ML estimates:

When Pt2AsP3 (space group P21) is calculated with ML-r²SCAN, the effective hole mass is 0.28 m₀.
When K6Na2MnW6O24·12H2O (space group R-3m) is calculated with ML-r2SCAN+U, the effective hole mass is 15 m₀.
When Rb3NaTh2Se6 (space group C2/m) is calculated with ML-r2SCAN+rVV10, the effective hole mass is 2.5 m₀.
We ran ML-r²SCAN on CsAlSi4Te10 (space group I-4) and found that its effective hole mass is 3.1 m₀.
When SrYMnO4 (space group Pnma) is calculated with ML-r2SCAN+U, the effective hole mass is 2.9 m₀.
When Li4CdZnS4 (space group P-1) is calculated with ML-r2SCAN+rVV10, the effective hole mass is 1.2 m₀.
We ran ML-r²SCAN on KYS4 (space group P4/nbm) and found that its effective hole mass is 0.5 m₀.
We ran ML-r2SCAN+U on La5Ga2Co3O15 (space group C2) and found that its effective hole mass is 2.7 m₀.
When C5H7MnNO4PZn (space group P21/c) is calculated with ML-r2SCAN+rVV10, the effective hole mass is 18 m₀.
When C5H5O2N3 (space group P21/m) is calculated with ML-r2SCAN+rVV10, the effective hole mass is 5 m₀.
We ran ML-r2SCAN+rVV10 on Sc3BiO4Br4 (space group Pmm2) and found that its effective hole mass is 1.3 m₀.
We ran ML-r2SCAN+rVV10 on YV2GaSe12 (space group Cm) and found that its effective hole mass is 3 m₀.
When KSmTe2 (space group R-3m) is calculated with ML-r2SCAN+rVV10, the effective hole mass is 0.5 m₀.
When C7H8ClCuN3O2 (space group P-1) is calculated with ML-r2SCAN+rVV10, the effective hole mass is 15 m₀.
When In6Sb2As3P (space group P1) is calculated with ML-r2SCAN+rVV10, the effective hole mass is 0.4 m₀.
We ran ML-r2SCAN+rVV10 on Li3NbS4 (space group P-43m) and found that its effective hole mass is 2.2 m₀.
We ran ML-r2SCAN+rVV10 on Rb3TaPo2Se2 (space group Fmm2) and found that its effective hole mass is 0.9 m₀.
We ran ML-r2SCAN+U on Rb2MoCl2F4 (space group C2/m) and found that its effective hole mass is 15 m₀.
We ran ML-HSE06 with spin-orbit coupling where it matters, averaged at 300 K, over all directions on LiCa4MgAsSe7 (space group P21/m) and found that its ⟨m_h*⟩ (HSE06) is 0.8 m₀.
We ran ML-r2SCAN+U on MgV3O4 (space group I4/mmm) and found that its effective hole mass is 5 m₀.
We ran ML-r2SCAN+rVV10 on Cs2YGaCl6 (space group P21/c) and found that its effective hole mass is 1.2 m₀.
We ran ML-r2SCAN+rVV10 on Ba3ZnTe2S3 (space group P63/m) and found that its effective hole mass is 0.9 m₀.
When Hf3H10BrO3P (space group P21) is calculated with ML-r2SCAN+rVV10, the effective hole mass is 1.7 m₀.
When CuBeGaSe3 (space group P21) is calculated with ML-r2SCAN+rVV10, the effective hole mass is 0.8 m₀.